Estimated by a model fitted to DFT

F-43m GaAs(110) on R-3m B6As(10-11) / estimated r²SCAN+rVV10 / ideal work of separation: 1.84 J m⁻²
P6/mmm TaB2(0001) on P63/mcm Sc5Ge3(0001) / estimated r²SCAN+rVV10 / ideal work of separation: 3.83 J m⁻²
α-W(100) on top of Ac(100) / estimated r²SCAN+rVV10 / ideal work of separation: 2.7 J m⁻²
LaRu₂(100) on top of Ca₄Sb₂O(001) / estimated r²SCAN+rVV10 (remark: this method failed a lab check: work of separation) / ideal work of separation: 1.38 J m⁻²
I4/mmm WSi2(001) on R-3m Y2C(0001) / estimated r²SCAN+rVV10 / ideal work of separation: 3.76 J m⁻²
Ac(100) on top of Mo(110) / estimated r²SCAN+rVV10 / ideal work of separation: 2.72 J m⁻²
Mo₂GaC(0001) on top of MoO₃(100) / estimated r²SCAN+rVV10 (remark: this method failed a lab check: work of separation) / ideal work of separation: 2.45 J m⁻²
Nb₃Si₂(110) on top of Sn(101) / estimated r²SCAN+rVV10 / ideal work of separation: 2.81 J m⁻²
Ag₂F(101̄0) on top of Pd₃Te₂(010) / estimated r²SCAN+rVV10 / ideal work of separation: 1.32 J m⁻²
LaMg(100) on top of Sb(011̄5) / estimated r²SCAN+rVV10 / ideal work of separation: 2.33 J m⁻²
AgAlSe₂(110) on top of ilmenite-type CaSnO₃(101̄4) / estimated r²SCAN+rVV10 / ideal work of separation: 1.19 J m⁻²
MoSi₂(110) on top of NaTmS₂(0001) / estimated r²SCAN+rVV10 (remark: this method failed a lab check: work of separation) / ideal work of separation: 0.38 J m⁻²